Machine-learning estimates, not calculations

When Pnma TiSi(210) on Fm-3m TbN(100) is calculated with ML-r²SCAN+rVV10 (remark: this method failed a lab check: work of separation), the work of separation is 2 J/m². We ran ML-r²SCAN+rVV10 on the WSi₂(110)/ScB₁₂(111) interface and found that its work of separation is 4.3 J/m².